Estimates, from a fitted model

For each compound: ML-estimated linear coefficient of thermal expansion [10⁻⁶ K⁻¹]; ML-estimated formation enthalpy [eV/atom]; ML-estimated melting temperature [K]; ML-estimated thermal conductivity [W/(m K)]; ML-estimated highest zone-center phonon frequency [cm⁻¹]
LaO6Sr2Ta 8.5, -3.43, 2600, 1.8, 759
CoISe 16.7, -0.30, 920, 2.6, 295
CsF8Ni2Rb3 (P-3m1, trigonal) 25.0, -2.72, 1200, 1.7, 467
AgGa5S8 (Fd-3m, cubic) 9.1, -0.83, 1300, 2.4, 410
B0.9Sc0.1N 3.4, -1.34, 1700, 18, 1469
Br2ClFeLi 25.6, -1.30, 720, 1.2, 365
Al4GeC4 7.4, -0.15, 1800, 11, 858
Cu6Y 14.8, -0.17, 1300, 58, 270
As3PrS9 16.8, -0.55, 800, 1.2, 453
CaMgS6Si2 (C2/c, monoclinic) 11.8, -1.36, 1200, 2.0, 603
Al3Gd3Nd2O16Sn2 8.0, -3.32, 2100, 2.4, 775
Ti0.97As0.03 9.1, -0.11, 1800, 16, 255
Ge3Mg 15.2, -0.05, 740, 17, 259
Fe2O12Ti3Zn3 8.6, -2.46, 1700, 3.6, 747
AlS4Ta (C2/m, monoclinic) 12.1, -1.15, 1400, 2.6, 483
Ca2FeH6 15.8, -0.57, 1400, 4.2, 1781